amorphous Si59Ta41 oxide by ML-r²SCAN+rVV10 (remark: a learned potential made the glass) -> elastic modulus 71 GPa